Compound & Space group & Method & Interband ε2 (0.75 eV) \\
\hline
Mn16BeNi47SbAu & Cmmm & ML-DFT-r2SCAN & 35.2 \\
MnHf3Ge8 & P4/mmm & ML-DFT-r2SCAN & 54 \\
ZrC & Fm-3m & ML-DFT-r2SCAN & 28.8 \\
Mg$_2$PtSrY & P4/mmm, #123 & ML-DFT-r2SCAN & 27.3 \\
Ag$_2$Ba$_4$La$_5$Sr$_{10}$ & C2/m, #12 & ML-DFT-r2SCAN & 40.1 \\
Ag$_3$S$_4$Sb & P$\bar{4}$3m, #215 & ML-DFT-r2SCAN & 4.24 \\
CoGeLaN & P4/nmm, #129 & ML-DFT-r2SCAN & 7.7 \\
AgCaSr & Pccm, #49 & ML-DFT-r2SCAN & 40.6 \\